Approximate values from a learned model for materials that may not exist (not calculations).

BaBiScSe3 (space group R3m) by ML-HSE06 hybrid DFT → estimated band gap 0.1 eV
Cu3Ni3Sn3Te4Se8 (space group Imma) by ML-HSE06 hybrid DFT → estimated band gap 0.0 eV
C9F10N2O (space group P-1) by ML-HSE06 hybrid DFT → estimated band gap 3.9 eV
Al2TeSe2 (space group I41md) by ML-DD-r2SCANH with spin-orbit coupling → estimated band gap 3.8 eV
B5P3S3 (space group Cc) by ML-HSE06 hybrid DFT → estimated band gap 2.1 eV
Cd3TeI4 (space group I-4m2) by ML-HSE06 hybrid DFT → estimated band gap 2.6 eV
NbYO4 (space group P-1) by ML-HSE06 hybrid DFT → estimated band gap 5.1 eV
Nd2PbO5 (space group P4/nmm) by ML-HSE06 hybrid DFT (remark: 4f levels left out) → estimated band gap 2.4 eV
C14H16MgF2O12 (space group R-3) by ML-HSE06 hybrid DFT → estimated band gap 5.8 eV
selenium(VI) oxide (space group P-1) by ML-GW (G0W0@r2SCAN) → estimated band gap 5.5 eV
NaAlSe2 (space group I41/amd) by ML-DD-r2SCANH with spin-orbit coupling → estimated band gap 3.1 eV
RbHgAlSe3 (space group P21/c) by ML-HSE06 hybrid DFT → estimated band gap 2.6 eV
Sr9Al2GaAs9 (space group Fdd2) by ML-DD-RSH-CAM with spin-orbit coupling → estimated band gap 1.6 eV
Fr2ScZrO3N (space group Cc) by ML-HSE06 hybrid DFT → estimated band gap 3.5 eV
RbTaO(OH)4 (space group Pna21) by ML-HSE06 hybrid DFT → estimated band gap 5.8 eV
CsGeP2O6 (space group C2/m) by ML-GW (G0W0@HSE06) → estimated band gap 6.1 eV
BaZn3O4 (space group P21/m) by ML-HSE06 hybrid DFT → estimated band gap 3.2 eV
Sr3MnTiO7 (space group Cmcm) by ML-HSE06 hybrid DFT → estimated band gap 2.6 eV
Hg2MoO3(SiO3) (space group Pbcm) by ML-HSE06 hybrid DFT → estimated band gap 3.2 eV
Sr2Mg2O(BO3)2 (space group R-3m) by ML-HSE06 hybrid DFT → estimated band gap 5.0 eV
K3U2NpO9 (space group P-3m1) by ML-HSE06 hybrid DFT → estimated band gap 2.9 eV
Am9Cr2Sb7O17 (space group C2/m) by ML-HSE06 hybrid DFT → estimated band gap 0.0 eV
RbMoTaO5 (space group P1) by ML-HSE06 hybrid DFT → estimated band gap 1.3 eV
Sr6Li6AlP3F36 (space group P212121) by ML-HSE06 hybrid DFT → estimated band gap 9.3 eV